Crystal & Method & Remark & Result \\
\hline
MgS$_{1-x}$Te$_{x}$ (x = 0.0625)–Al$_{0.8125}$Ga$_{0.1875}$As$_{0.5625}$P$_{0.4375}$ heterointerface, coherently strained to (001)-oriented Al$_{0.25}$Ga$_{0.75}$As & ML-HSE06+SOC & this method failed a lab check & barrier height for holes going from MgS$_{0.9375}$Te$_{0.0625}$ to Al$_{0.8125}$Ga$_{0.1875}$As$_{0.5625}$P$_{0.4375}$ -1.34 eV \\
AlAs$_{1-x}$P$_{x}$ (x = 0.125)–GaP$_{1-x}$Sb$_{x}$ (x = 0.75) heterointerface, coherently strained to (001)-oriented GaP & ML-HSE06+SOC & this method failed a lab check & barrier height for holes going from AlAs$_{0.875}$P$_{0.125}$ to GaP$_{0.25}$Sb$_{0.75}$ -1.58 eV \\
In$_{x}$Ga$_{1-x}$Sb (x = 0.25)–InAs$_{0.25}$P$_{0.5}$Sb$_{0.25}$ heterointerface, coherently strained to (001)-oriented InAs & ML-HSE06+SOC & this method failed a lab check & barrier height for holes going from In$_{0.25}$Ga$_{0.75}$Sb to InAs$_{0.25}$P$_{0.5}$Sb$_{0.25}$ 0.61 eV \\
InAs$_{1-x}$Sb$_{x}$ (x = 0.125)–In$_{x}$Al$_{1-x}$As (x = 0.3125) heterointerface, coherently strained to (001)-oriented InAs & ML-HSE06+SOC & this method failed a lab check & barrier height for holes going from InAs$_{0.875}$Sb$_{0.125}$ to In$_{0.3125}$Al$_{0.6875}$As 0.27 eV \\
In$_{x}$Ga$_{1-x}$P (x = 0.9375)–Al$_{0.5}$Ga$_{0.5}$As$_{0.625}$P$_{0.375}$ heterointerface, coherently strained to (001)-oriented AlP & ML-HSE06+SOC & this method failed a lab check & barrier height for holes going from In$_{0.9375}$Ga$_{0.0625}$P to Al$_{0.5}$Ga$_{0.5}$As$_{0.625}$P$_{0.375}$ 0.18 eV \\
In$_{0.4375}$Ga$_{0.5625}$As$_{0.5625}$P$_{0.4375}$–Hg$_{x}$Zn$_{1-x}$Se (x = 0.375) heterointerface, coherently strained to (001)-oriented AlAs$_{0.3125}$P$_{0.6875}$ & ML-HSE06+SOC & this method failed a lab check & barrier height for holes going from In$_{0.4375}$Ga$_{0.5625}$As$_{0.5625}$P$_{0.4375}$ to Hg$_{0.375}$Zn$_{0.625}$Se 0.35 eV \\
InAs0.4375P0.5625/In0.5Al0.375Ga0.125As on ZnS0.25Te0.75(110) & ML-HSE06+SOC & this method failed a lab check & barrier height for holes going from InAs$_{0.4375}$P$_{0.5625}$ to In$_{0.5}$Al$_{0.375}$Ga$_{0.125}$As 0.03 eV \\
In$_{x}$Al$_{1-x}$P (x = 0.8125)–In$_{0.3125}$Al$_{0.5}$Ga$_{0.1875}$As heterointerface, coherently strained to (001)-oriented GaSb & ML-HSE06+SOC & this method failed a lab check & barrier height for holes going from In$_{0.8125}$Al$_{0.1875}$P to In$_{0.3125}$Al$_{0.5}$Ga$_{0.1875}$As -0.25 eV \\
MgS$_{1-x}$Se$_{x}$ (x = 0.1875)–GaAs$_{1-x}$P$_{x}$ (x = 0.125) heterointerface, coherently strained to (001)-oriented GaAs & ML-HSE06+SOC & this method failed a lab check & barrier height for holes going from MgS$_{0.8125}$Se$_{0.1875}$ to GaAs$_{0.875}$P$_{0.125}$ -2.20 eV \\
Al$_{x}$Ga$_{1-x}$As (x = 0.375)–In$_{0.5}$Ga$_{0.5}$As$_{0.5625}$Sb$_{0.4375}$ heterointerface, coherently strained to (001)-oriented AlAs & ML-HSE06+SOC & this method failed a lab check & barrier height for holes going from Al$_{0.375}$Ga$_{0.625}$As to In$_{0.5}$Ga$_{0.5}$As$_{0.5625}$Sb$_{0.4375}$ -0.97 eV \\
Al$_{x}$Ga$_{1-x}$Sb (x = 0.5)–Al$_{0.625}$Ga$_{0.375}$As$_{0.375}$Sb$_{0.625}$ heterointerface, coherently strained to (110)-oriented GaSb & ML-HSE06+SOC & this method failed a lab check & barrier height for holes going from Al$_{0.5}$Ga$_{0.5}$Sb to Al$_{0.625}$Ga$_{0.375}$As$_{0.375}$Sb$_{0.625}$ 0.18 eV \\
MgS–GaAs$_{1-x}$P$_{x}$ (x = 0.375) heterointerface, coherently strained to (001)-oriented InP & ML-HSE06+SOC & this method failed a lab check & barrier height for holes going from MgS to GaAs$_{0.625}$P$_{0.375}$ -2.23 eV \\
Al$_{0.625}$Ga$_{0.375}$As$_{0.625}$P$_{0.375}$–In$_{x}$Al$_{1-x}$As (x = 0.375) heterointerface, coherently strained to (001)-oriented Al$_{0.1875}$Ga$_{0.8125}$As & ML-HSE06+SOC & this method failed a lab check & barrier height for holes going from Al$_{0.625}$Ga$_{0.375}$As$_{0.625}$P$_{0.375}$ to In$_{0.375}$Al$_{0.625}$As -0.27 eV \\
In$_{x}$Ga$_{1-x}$As (x = 0.6875)–AlSb heterointerface, coherently strained to (110)-oriented GaSb & ML-HSE06+SOC & this method failed a lab check & barrier height for holes going from In$_{0.6875}$Ga$_{0.3125}$As to AlSb -0.15 eV \\
Si0.25Ge0.75/Si0.875Sn0.125 on GaAs(110) & ML-HSE06+SOC & this method failed a lab check & barrier height for holes going from Si$_{0.25}$Ge$_{0.75}$ to Si$_{0.875}$Sn$_{0.125}$ 0.26 eV \\
Si$_{1-x}$Ge$_{x}$ (x = 0.40625)–Si$_{1-x}$Ge$_{x}$ (x = 0.4375) heterointerface, coherently strained to (001)-oriented Si & ML-HSE06+SOC & this method failed a lab check & barrier height for holes going from Si$_{0.59375}$Ge$_{0.40625}$ to Si$_{0.5625}$Ge$_{0.4375}$ -0.03 eV \\
Zn$_{0.25}$Cd$_{0.5625}$Mg$_{0.1875}$Se–GaAs heterointerface, coherently strained to (001)-oriented InP & ML-HSE06+SOC & this method failed a lab check & barrier height for holes going from Zn$_{0.25}$Cd$_{0.5625}$Mg$_{0.1875}$Se to GaAs -1.10 eV \\
Ge/In0.5625Al0.4375P on GaAs(110) & ML-HSE06+SOC & this method failed a lab check & barrier height for holes going from Ge to In$_{0.5625}$Al$_{0.4375}$P 1.24 eV \\
ZnSe$_{1-x}$Te$_{x}$ (x = 0.5)–GaAs heterointerface, coherently strained to (001)-oriented GaAs & ML-HSE06+SOC & this method failed a lab check & barrier height for holes going from ZnSe$_{0.5}$Te$_{0.5}$ to GaAs -0.16 eV \\
GaAs$_{1-x}$Sb$_{x}$ (x = 0.3125)–AlAs heterointerface, coherently strained to (001)-oriented In$_{0.625}$Al$_{0.375}$P & ML-HSE06+SOC & this method failed a lab check & barrier height for holes going from GaAs$_{0.6875}$Sb$_{0.3125}$ to AlAs 0.96 eV \\
Al$_{0.125}$Ga$_{0.875}$As$_{0.5}$P$_{0.5}$–In$_{0.25}$Al$_{0.0625}$Ga$_{0.6875}$P heterointerface, coherently strained to (001)-oriented AlAs$_{0.25}$P$_{0.75}$ & ML-HSE06+SOC & this method failed a lab check & barrier height for holes going from Al$_{0.125}$Ga$_{0.875}$As$_{0.5}$P$_{0.5}$ to In$_{0.25}$Al$_{0.0625}$Ga$_{0.6875}$P 0.22 eV \\
GaAs$_{1-x}$P$_{x}$ (x = 0.8125)–Al$_{0.1875}$Ga$_{0.8125}$As$_{0.3125}$P$_{0.6875}$ heterointerface, coherently strained to (110)-oriented GaAs & ML-HSE06+SOC & this method failed a lab check & barrier height for holes going from GaAs$_{0.1875}$P$_{0.8125}$ to Al$_{0.1875}$Ga$_{0.8125}$As$_{0.3125}$P$_{0.6875}$ 0.06 eV \\
GaAs$_{1-x}$Sb$_{x}$ (x = 0.5)–In$_{0.1875}$Al$_{0.75}$Ga$_{0.0625}$As$_{0.5625}$P$_{0.4375}$ heterointerface, coherently strained to (001)-oriented GaAs & ML-HSE06+SOC & this method failed a lab check & barrier height for holes going from GaAs$_{0.5}$Sb$_{0.5}$ to In$_{0.1875}$Al$_{0.75}$Ga$_{0.0625}$As$_{0.5625}$P$_{0.4375}$ 1.25 eV \\
Al$_{x}$Ga$_{1-x}$As (x = 0.1875)–AlAs$_{1-x}$Sb$_{x}$ (x = 0.375) heterointerface, coherently strained to (001)-oriented In$_{0.1875}$Al$_{0.8125}$As & ML-HSE06+SOC & this method failed a lab check & barrier height for holes going from Al$_{0.1875}$Ga$_{0.8125}$As to AlAs$_{0.625}$Sb$_{0.375}$ -0.08 eV \\